Machine-learning estimates, not calculations

Pm-3m PrB6(111) on I4/mmm VNi3(112) / surrogate r2SCAN+rVV10 / work of separation 3.24 J m-2
Mo(100) covered by SrPd₅(0001) / surrogate r2SCAN+rVV10 / work of separation 4.58 J m-2